a-Ta₂₀.₆Sc₁₁.₁O₆₈.₃ by ML-r2SCAN (remark: a learned potential made the glass) => ε_s 19.3